Machine-learning estimates, not calculations

I4/mcm Fe2B(001) on Fd-3m YNi2(100) | estimated r2SCAN+rVV10 | work of separation 4.42 J/m²
hexagonal hafnium(10-10) with a hexagonal titanium(10-10) overlayer | estimated r2SCAN+rVV10 | work of separation 3.96 J/m²
tetragonal tin monoxide (001) with a cubic rubidium auride oxide (100) overlayer | estimated r2SCAN+rVV10 | work of separation 0.51 J/m²
Fd-3m Ti2C(111) on 4H SiC(0001)B | estimated r2SCAN+rVV10 (remark: this method failed a lab check: work of separation) | work of separation 6.55 J/m²
yttrium(0001) bonded to tantalum nitride (10−10) (tungsten carbide type) | estimated r2SCAN+rVV10 (remark: this method has passed no lab check, and failed one on pairs that react) | work of separation 3.18 J/m²
hexagonal Ti2AlN(0001) with a tetragonal Pd4Se(110) overlayer | estimated r2SCAN+rVV10 | work of separation 5.25 J/m²
cubic zinc selenide (100) with a cubic rubidium bromide (100) overlayer | estimated r2SCAN+rVV10 | work of separation 0.32 J/m²
rhombohedral Ba2PCl(0001) with a hexagonal molybdenum ditelluride (0001) overlayer | estimated r2SCAN+rVV10 | work of separation 0.16 J/m²
cubic niobium carbide (100) with a cubic platinum(100) overlayer | estimated r2SCAN+rVV10 | work of separation 3.52 J/m²
monoclinic bismuth vanadate (11-1) with an orthorhombic chromium monoboride (111) overlayer | estimated r2SCAN+rVV10 (remark: this method failed a lab check: work of separation) | work of separation 0.97 J/m²
cubic molybdenum(100) with a tetragonal Nb3Si2(100) overlayer | estimated r2SCAN+rVV10 | work of separation 5 J/m²
Cmcm ZrSi2(021) on P42/mnm TaO2(110) | estimated r2SCAN+rVV10 | work of separation 1.53 J/m²
tetragonal diplatinum silicide (101) with an orthorhombic Zr2Se(100) overlayer | estimated r2SCAN+rVV10 | work of separation 2.22 J/m²
cadmium(0001) bonded to N-terminated tantalum nitride (10−12) (tungsten carbide type) | estimated r2SCAN+rVV10 (remark: this method has passed no lab check, and failed one on pairs that react) | work of separation 1 J/m²
monoclinic Pd5B2(100) with a cubic cesium(110) overlayer | estimated r2SCAN+rVV10 | work of separation 1.28 J/m²
hexagonal V2GaC(0001) with a cubic indium monotelluride (100) overlayer | estimated r2SCAN+rVV10 | work of separation 2.45 J/m²